{"formula": "CaSr2O3", "sg": "#164", "case": "(10-11)-oriented surface, from the bulk band edges", "xc": "ML-DFT-r2SCAN", "ionization energy [eV]": 3.64}
{"formula": "Fe4CuCa10O20", "sg": "#87", "xc": "ML-DFT-HSE06", "predicted bandgap [eV]": 0.00}
{"formula": "Sr2GeS4", "sg": "#139", "case": "(1 0 1)-oriented surface, from the bulk band edges", "xc": "ML-DFT-HSE06", "ionization energy [eV]": 5.46}
{"formula": "K6Sr2Co3Si3Mo2O18", "sg": "P-1", "case": "at 300 K", "xc": "ML-r2SCAN+U", "lattice thermal conductivity κ_l in the absence of isotopic disorder [W/(m K)]": 1.46}
{"formula": "AgIn3Mg12", "sg": "#26", "xc": "ML-r2SCAN+rVV10", "B_0 [GPa]": 46.3}
{"formula": "Fm-3m Rh2P(110) on P42/mnm GeO2(100)", "xc": "ML-r2SCAN+rVV10", "remark": "this method failed a lab check", "W_sep [J m⁻²]": 0.95}
{"formula": "Zr2Rh/Si(001) contact, with Y segregation", "xc": "ML-DFT-r2SCAN", "interfacial energy [J m⁻²]": -0.63}
{"formula": "β-Al0.75In0.25GaO3/β-Al0.5In0.25Ga1.25O3 on β-Al0.75Ga1.25O3(001)", "xc": "an ML model of a dielectric-dependent hybrid + SOC", "remark": "this method failed a lab check", "conduction band offset of β-Al0.5In0.25Ga1.25O3 with respect to β-Al0.75In0.25GaO3 [eV]": -0.25}
{"formula": "TaPt5Sn", "sg": "P4/mmm", "case": "neutral Pt vacancy, Pt-rich", "xc": "ML-DFT-r2SCAN", "formation energy [eV]": 0.89}
{"formula": "HfSiS/MoSSe monolayer (Se side down)", "xc": "ML-r2SCAN+rVV10 with HSE06 band edges", "remark": "this method failed a lab check", "φ_Bn [eV]": 1.17}
{"formula": "Fe3Se4S2", "sg": "#6", "case": "S antisite on the Se site (S(Se))", "xc": "ML-r2SCAN with HSE06 band edges", "remark": "further charges may be stable", "E(+/0) - E_VBM [eV]": 0.44}
{"formula": "ordered HoRbSe0.5S1.5", "sg": "#8", "xc": "ML-DFT-r2SCAN", "static dielectric constant ε_0": 11.7}
{"formula": "CoPt3", "sg": "P63/mmc", "case": "(10-11) surface", "xc": "ML-DFT-r2SCAN", "E_vac − E_F [eV]": 5.12}
{"formula": "Ni2MnGe3", "sg": "#122", "case": "(1 1 0)-oriented surface", "xc": "ML-DFT-PBEsol", "E_vac − E_F [eV]": 4.74}
{"formula": "Ca/GaN(10-10) contact", "xc": "ML-r2SCAN with HSE06 band edges", "remark": "this method failed a lab check", "φ_Bn [eV]": 1.10}
{"formula": "LaSrS2F", "sg": "#129", "case": "(0 0 1)-oriented surface, from the bulk band edges", "xc": "ML-DFT-HSE06", "ionization energy [eV]": 5.63}
{"formula": "Pd3Ca2O8", "sg": "#12", "xc": "ML-DFT-r2SCAN", "clamped-ion permittivity ε_∞ computed with the r2SCAN functional": 6.35}
{"formula": "Sr6IO2", "sg": "#12", "xc": "ML-DFT-r2SCAN", "predicted bandgap [eV]": 0.00}
{"formula": "ZnSr2BaO4", "sg": "#62", "case": "300 K", "xc": "ML-DFT-r2SCAN", "lattice thermal conductivity κ_l in the absence of isotopic disorder [W/(m K)]": 2.63}
{"formula": "glassy 66.3SnO2–17.8In2O3–11ZnO–4.9Al2O3 (mol%)", "xc": "ML-r2SCAN+rVV10", "remark": "a learned potential made the glass", "Young's modulus (Y) [GPa]": 122}
{"formula": "AlHg2CuS4", "sg": "#121", "xc": "ML-DFT-r2SCAN", "G [GPa]": 22.2}
{"formula": "Ti5Si4(001)/ScPO4(100) stack", "xc": "ML-r2SCAN+rVV10", "remark": "this method failed a lab check", "W_sep [J m⁻²]": 1.31}
{"formula": "glassy Sb23Se55S22", "xc": "ML-DFT-r2SCAN", "remark": "a learned potential made the glass", "static dielectric constant": 16.7}
{"formula": "MnAl4Sb4Ir3O20", "sg": "#1", "xc": "ML-DFT-r2SCAN", "m_h* [m_0]": 6.0}
{"formula": "MgB4P3N", "sg": "#12", "xc": "an ML model of a calculation of effective masses (r2SCAN on HSE06's structure, without spin-orbit coupling)", "average effective mass of holes [m_0]": 0.49}
{"formula": "Hf2AmBa3O9", "sg": "#164", "xc": "ML-DFT-HSE06", "predicted bandgap [eV]": 2.70}
{"formula": "PdNi2Cu2Al4", "sg": "#217", "xc": "ML-DFT-r2SCAN", "G [GPa]": 63}
{"formula": "Ta2SnCoO8", "sg": "#63", "xc": "ML-r2SCAN+U", "B_0 [GPa]": 207}
{"formula": "In0.625Al0.3125Ga0.0625As/GaAs0.0625Sb0.9375 on GaAs0.5Sb0.5(001)", "xc": "ML-HSE06 + SOC", "remark": "this method failed a lab check", "valence band offset of In0.625Al0.3125Ga0.0625As with respect to GaAs0.0625Sb0.9375 [eV]": -0.93}
{"formula": "GaSb (gallium antimonide)", "sg": "#186", "case": "Sn on the Sb site (Sn(Sb)), growth conditions giving the lowest defect formation energy", "xc": "ML-r2SCAN+rVV10 with HSE06 band edges", "remark": "further charges may be stable", "energy of defect formation with the Fermi level at the gap centre [eV]": 0.02}
{"formula": "Sc3MgN", "sg": "Pm-3m", "case": "(111) surface", "xc": "ML-DFT-r2SCAN", "E_vac − E_F [eV]": 4.12}
{"formula": "CsCu2F5", "sg": "Imma", "xc": "ML-r2SCAN and HSE06", "electronic part of the relative permittivity (ε_el)": 2.38}